Predictions of a model fitted to DFT for real and hypothetical materials (not calculations):

Calculations on InAlSn3N4 in Pm with ML-r2SCAN yield a rms Fermi velocity of 6.83 ×10⁵ m/s.
With ML-r2SCAN, we obtain for HfCu2Ge in Cmcm a bulk over shear modulus of 2.15.